Output of a DFT surrogate for possibly hypothetical materials (not calculations).

Crystal  Space group  Case  Theory  Remark  Result
TiSi  Pnma  -  ML-r²SCAN, quasi-harmonic to first order  -  direction-averaged linear expansion coefficient α<sub>L</sub>(300 K) computed with the r2SCAN functional 8.1 ppm/°C
YNi/β-Ga<sub>2</sub>O<sub>3</sub>(100) stack  -  -  ML-r²SCAN with HSE06 band edges  this method failed a lab check  Schottky barrier Φ<sub>n</sub> 0.04 eV
Er<sub>3</sub>Ni<sub>19</sub>B<sub>10</sub>  C2/m  (2 0 -1) face  an ML model of the study of adsorption in HSE06+D4 (starting from r²SCAN's structures)  -  HSE06-D4 adsorption energy of OH -1.59 eV
monolayer arsenene supported on niobium carbide (100)  -  -  ML-r²SCAN+rVV10 with HSE06 band edges  this method failed a lab check  Schottky barrier Φ<sub>n</sub> 0.29 eV
Sr<sub>21</sub>Ca<sub>21</sub>Cd<sub>14</sub>Hg<sub>14</sub>Sb<sub>8</sub>  I4<sub>1</sub>22  -  ML-r²SCAN+rVV10  -  predicted electronic band gap 0.00 eV
Zr<sub>2</sub>Rh<sub>3</sub>Si  R-3m  (01-12) face  ML-r2SCAN meta-GGA  -  workfunction 4.09 eV
AgMg(110) on WB(112) (α-MoB structure)  -  -  ML-r²SCAN+rVV10  this method failed a lab check  ideal work of separation 2.45 J m⁻²
Co<sub>2</sub>AlO<sub>2</sub>N  R3m  -  ML-r2SCAN meta-GGA  -  bulk elastic modulus 176 GPa
Mg<sub>8</sub>GaFe<sub>8</sub>Pt  C2/m  -  ML-r2SCAN meta-GGA  -  modulus of rigidity 43.7 GPa
SrCa<sub>2</sub>CdF<sub>8</sub>  Pmmm  -  ML-r²SCANh  -  predicted electronic band gap 6.96 eV
Mg<sub>3</sub>BiSb<sub>5</sub>  I2<sub>1</sub>2<sub>1</sub>2<sub>1</sub>  Mg–Bi antisite pair, charge: 0  ML-r2SCAN meta-GGA  -  energy cost of swapping two nearby atoms 0.62 eV
La<sub>7</sub>Ti<sub>2</sub>Fe<sub>6</sub>N<sub>5</sub>  Fd-3m  -  ML-r2SCAN meta-GGA  -  intrinsic resistivity at 300 K 145 μΩ-cm
trigonal BaMg<sub>2</sub>P<sub>2</sub>(10-11)/hexagonal zinc oxide (10-10) junction  -  -  ML-r²SCAN+rVV10 with HSE06 band edges  -  valence band discontinuity ΔE<sub>v</sub> (positive if higher in BaMg<sub>2</sub>P<sub>2</sub>) 1.86 eV
ZrNbGa  I4/mmm  (1 1 0) face  ML-r²SCAN+rVV10  -  surface energy γ 2.16 J m⁻²
ZnMgTe (81.25% Zn)/ZnSeTe (31.25% Te) heterojunction on a (110) In<sub>0.3125</sub>Ga<sub>0.6875</sub>As substrate  -  -  ML-HSE06 + SOC  this method failed a lab check  conduction band discontinuity ΔE<sub>c</sub> (positive if higher in ZnSe<sub>0.6875</sub>Te<sub>0.3125</sub>) -0.46 eV
CdZn4Te4Se  Imm2  neutral Se vacancy, Se-rich  ML-r²SCAN+rVV10  -  E<sub>f</sub> 3.25 eV